Predictions of a model fitted to DFT for real and hypothetical materials (not simulated directly):

With ML-r2SCAN, we obtain for Sr2Rh3AgCu4 (P-4m2) a plasma frequency of 2.97 eV.